Values estimated by a neural network.

[ML-r2SCAN+rVV10 and r2SCAN] Sr2Cd2As3 (P21/m, #11): hole polaron binding = 15.9 meV
[ML-r2SCAN+rVV10] SrZn5Se6 (C2/m, #12): gap slope with pressure = 29 meV/GPa
[ML-r2SCAN+rVV10] Fm-3m CsH(100) on R3m MoS2(0001): interface dipole = -1.46 eV
[ML-r²SCAN] V3Ag (Imma): least unscreened plasma energy over polarisations = 2.58 eV
[ML-r2SCAN+rVV10 with HSE06 band edges] BeCuHgTeH2S2 (Pnma), N on Te's site, in the growth that favours it most (remark: further charges may be stable): formation energy with Fermi level at valence band top (charge -1) = 3.85 eV
[ML-r²SCAN] Ta2Nb2GeAu (P4/mcc, #124): rms Fermi velocity = 3.09 ×10⁵ m/s
[ML-r2SCAN+rVV10] Pr2CdS4 (Fd-3m, #227), (111) face (remark: 4f levels left out): estimated gap at face = 1.22 eV
[ML-HSE] Si3H3N7O3 (P-1): estimated least direct gap = 6.25 eV
[ML-r²SCAN] IrBiAl (Pnma, #62): resistivity times mean free path along worst axis = 29.5 ×10⁻¹⁶ Ω m²
[ML-r2SCAN+rVV10] (C4H10O2N)Cl·H2O (P1, #1): estimated least direct gap = 5.88 eV
[ML-r²SCAN] Y6W2O (P21/c, #14): bulk over shear modulus = 1.93
[ML-r2SCAN+rVV10 shifted to the HSE06 gap] CaLa4Si3O13 (P-1, #2): estimated onset above band gap = 0.141 eV